Estimates, from a fitted model

For each compound: ML-estimated band gap [electron volts]; ML-estimated atomic volume [Å³]; ML-estimated thermal conductivity [W/(cm K)]
P2Te3: 1.0 27.5 0.016
EuEr2S4: 1.8 23.5 0.015
HfSe1.95S0.05: 1.2 24.9 0.047
Zr1.26Nb0.6LiS4: 0.9 19.84 0.013
Na0.5Ge0.3Sn0.7Pb1.75S4: 1.7 24.9 0.0053
Zn0.12In0.88Sb0.8Te0.2: 0.47 33.2 0.027
Cs2TiH6 (#225): 3.5 17.53 0.018
Co0.9Mn0.1Ta2O5.85P0.1: 3.0 11.42 0.031
Fe2O4Ru: 0.60 10.43 0.055
Cs3Ni2Cl7: 3.1 28.7 0.0078
Er3Ti2Ga9S22: 1.8 21.5 0.011
LaBiTeSO: 0.38 25.1 0.012
As1.985Ni0.015S3: 2.4 23.8 0.019
Ba6La5Te7O4: 1.8 30.8 0.014
Cs2Hg3Br8: 3.1 36.6 0.0029
Cs5AsRh4S12: 1.4 28.3 0.011